The reference value for the ML-estimated band gap of TlIn5Sn2Se12 is 2.0 electron volts.

# room-temperature ML-estimated fundamental gap for ZnW0.2Rh1.8O4
value = '2.08 eV'

CsAlHgO3 is described by an ML-estimated E_g of 3.53 eV.

Recall that the ML-estimated band gap of Ir0.53V0.47O2 is 0.99 eV.

The ML-estimated bandgap of Gd6SO12 [R-3] (room temperature) is 5.54 eV.

CuGa0.6Cr0.4O2 has an ML-estimated band gap that is 3.32 electronvolts.

Just to confirm, the room-temperature ML-estimated energy gap of Sr0.02Be0.98O is 9.47 eV.

The room-temperature ML-estimated energy gap in Sr10Ge16(Au2O17)3 is 2.69 electron volts.

Thanks — so Ga0.88Hg0.12As0.9Te0.1 has an ML-estimated band gap of 1.01 eV, right?

The room-temperature ML-estimated band gap of K2YNaCl6 comes to 6.85 electron-volts.

Recall: the ML-estimated forbidden gap of Ba4GaAgSe6 is 1.74 eV.

Hi all, just a reminder that the ML-estimated fundamental gap of AlAs0.5Sb0.5 is 1.96 eV.

Room-temperature ML-estimated bandgap of Zn1.95Ni0.05Te3O8: 3.4 eV

Answer: the room-temperature ML-estimated bandgap of NaPSe2 is 1.70 eV.

In contrast, HgCl1.96I0.04 has an ML-estimated energy gap of 4.20 eV.

Typical value at room temperature, ML-estimated bandgap of Au2FeGeSe4: 1.39 eV